Surrogate-model predictions

compound	symmetry	system	theory	Eb (energy released on pairing) for (C_{O}-Cu_{Hf})^{+5} from C_{O}^{+6} + Cu_{Hf}^{-1} [eV]
monoclinic HfO2	P21/c	C on O's site next to Cu on Hf's site	ML-estimated HSE06	3.33